formula, space group, case, theory, remark, charge-state transition level (0/+) referenced to the VBM [eV]
BeGeP2, I-42d, P vacancy, ML-DD-RSH-CAM, further charges may be stable, 0.60
MgMnN₂, I4₁/amd, Fe_Mg defect, ML-HSE06, further charges may be stable, 0.75
C12H20, P-1, interstitial H, ML-HSE06, further charges may be stable, 2.55
LaO₃Rh, Pnma, F_O defect, ML-r2SCAN with HSE06 band edges, further charges may be stable, 1.59
InO₄Ta, Cmcm, Hᵢ defect, ML-r2SCAN with HSE06 band edges, further charges may be stable, 4.26
CaCu₂S₂, P-3m1, Mg_Cu defect, ML-r2SCAN with HSE06 band edges, further charges may be stable, 2.43
SrGeO3, Pnma, La on Sr's site, ML-HSE06, further charges may be stable, 3.40
zinc blende MgTe, -, Hᵢ defect, ML-HSE06, further charges may be stable, 1.56
Al4(P2S6)3, C2, As on S's site, ML-DD-RSH-CAM, further charges may be stable, 1.37
O₄SrW, I4₁/a, F_O defect, ML-HSE06, further charges may be stable, 4.24
AgLuTe₂, P-42₁m, Zr_Lu defect, ML-r2SCAN+rVV10 with HSE06 band edges, further charges may be stable, 0.68
tetragonal Mg₂O₄Ti, -, Cu_Ti defect, ML-r2SCAN with HSE06 band edges, further charges may be stable, 0.98